Surrogate-model predictions for known or invented materials (not simulated directly).

According to ML-r2SCAN+U, EuGe2V2O8 (space group No. 148) has an atomic volume of 12.3 Å^3/atom.

According to ML-r²SCAN, SrAgZn (space group Pnma) has an atomic volume of 24.4 Å^3/atom.